# Surrogate-model predictions for known or invented materials

Sr2Mg12Ga7 [R-3m]; ML-r²SCAN; best-axis ρλ: 20.6 ×10⁻¹⁶ Ω m²
NdCo4B4 [P42/n]; ML-r²SCAN; best-axis ρλ: 23.5 ×10⁻¹⁶ Ω m²